Surrogate-model predictions

monoclinic HfO2 [P2_1/c], complex formed by Si substituting for O and W substituting for Hf | surrogate HSE06 hybrid DFT (remark: shallow levels aren't counted) | transition level above valence band (0/-1) 3.64 eV
α-quartz SiO2, complex formed by P substituting for Si and H at an interstitial site | estimated HSE06 hybrid DFT (remark: shallow levels aren't counted) | transition level above valence band (0/-2) 7.21 eV